NaY2RuO6 [P21/c, monoclinic], (101) surface, from the bulk band edges by ML-HSE → valence band maximum below the vacuum level 5.03 eV
CdMgO2 [I-42d], (102) surface, from the bulk band edges by ML-HSE → valence band maximum below the vacuum level 6.68 eV
CRa5O6 [C2/m], (001) surface, from the bulk band edges by ML-r²SCAN → valence band maximum below the vacuum level 2.53 eV
BaSnO2 [P21/c, monoclinic], (010) surface, from the bulk band edges by ML-r²SCAN → valence band maximum below the vacuum level 3.45 eV
KZn4(BO3)3 [P2/c], (120) surface, from the bulk band edges by ML-r²SCAN → valence band maximum below the vacuum level 6.50 eV
Zn2Cu(PO4)2 [C2/m, monoclinic], (20-1) surface, from the bulk band edges by ML-r²SCAN → valence band maximum below the vacuum level 6.91 eV
CuHgAs2O7 [P-1, triclinic], (001) surface, from the bulk band edges by ML-HSE → valence band maximum below the vacuum level 8.52 eV
MnV2O6 [C2/m, monoclinic], (010) surface, from the bulk band edges by ML-r2SCAN+U → valence band maximum below the vacuum level 6.01 eV
FeF3 [R-3c, rhombohedral], (10-11) surface, from the bulk band edges by ML-r²SCAN → valence band maximum below the vacuum level 10.96 eV
NaK3O2 [Ibam, orthorhombic], (001) surface, from the bulk band edges by ML-r²SCAN → valence band maximum below the vacuum level 1.72 eV
SrEuCu2Se2F2 [P4mm, tetragonal], (001) surface, from the bulk band edges by ML-r²SCAN → valence band maximum below the vacuum level 2.98 eV
HfZrSn2O6 [R3m, rhombohedral], (01-11) surface, from the bulk band edges by ML-HSE → valence band maximum below the vacuum level 5.77 eV
cubic perovskite CaMnO3, (211) surface, from the bulk band edges by ML-HSE → valence band maximum below the vacuum level 7.27 eV
Rb4RuF6 [R-3c, rhombohedral], (01-12) surface, from the bulk band edges by ML-r²SCAN → valence band maximum below the vacuum level 2.36 eV
Sr3Al2O6 [R-3c, rhombohedral], (11-20) surface, from the bulk band edges by ML-r²SCAN → valence band maximum below the vacuum level 3.57 eV
ZnGeO3 [C2/c, monoclinic], (010) surface, from the bulk band edges by ML-HSE → valence band maximum below the vacuum level 8.15 eV
Bi2TiO5 [Cmc21], (100) surface, from the bulk band edges by ML-r²SCAN → valence band maximum below the vacuum level 7.36 eV
Zn3MoN4 [Pmn21, orthorhombic], (110) surface, from the bulk band edges by ML-HSE → valence band maximum below the vacuum level 6.07 eV
SrSnAs2 [I-42d, tetragonal], (101) surface, from the bulk band edges by ML-HSE → valence band maximum below the vacuum level 3.55 eV
Ga2MgZnS5 [Cmc21, orthorhombic], (100) surface, from the bulk band edges by ML-HSE → valence band maximum below the vacuum level 6.84 eV
RbBaYWO6 [P42/mmc, tetragonal], (110) surface, from the bulk band edges by ML-r²SCAN → valence band maximum below the vacuum level 5.45 eV
RbSeOCl4H [P-1, triclinic], (110) surface, from the bulk band edges by ML-r²SCAN → valence band maximum below the vacuum level 7.00 eV
Gd2O2(CN2) [P-3m1, trigonal], (01-11) surface, from the bulk band edges by ML-r²SCAN → valence band maximum below the vacuum level 5.80 eV
rhombohedral ScF3 [R-3c, rhombohedral], (11-20) surface, from the bulk band edges by ML-r²SCAN → valence band maximum below the vacuum level 11.33 eV
AgCuIn2Te4 [I-4, tetragonal], (112) surface, from the bulk band edges by ML-r²SCAN → valence band maximum below the vacuum level 4.89 eV
FeO [C2/c, monoclinic], (111) surface, from the bulk band edges by ML-r2SCAN+U → valence band maximum below the vacuum level 4.02 eV
Li2VSiO5 [P4/nmm], (102) surface, from the bulk band edges by ML-HSE → valence band maximum below the vacuum level 6.54 eV
Li2HfF6 [Aea2, orthorhombic], (101) surface, from the bulk band edges by ML-HSE → valence band maximum below the vacuum level 10.97 eV
FeSbO2F2 [C2/c], (13-1) surface, from the bulk band edges by ML-r2SCAN+U → valence band maximum below the vacuum level 7.04 eV
K3SiF7 [P4/mbm], (111) surface, from the bulk band edges by ML-r2SCAN+rVV10 → valence band maximum below the vacuum level 6.78 eV
CaSnF6 [R-3], (21-34) surface, from the bulk band edges by ML-HSE → valence band maximum below the vacuum level 11.69 eV
NaReSiO6 [R-3, rhombohedral], (10-14) surface, from the bulk band edges by ML-HSE → valence band maximum below the vacuum level 8.89 eV